amorphous Si69C23H8 at 2.591 g/cm³ by ML-r2SCAN+rVV10 (remark: a learned potential made the glass) -> formation energy 0.22 eV/atom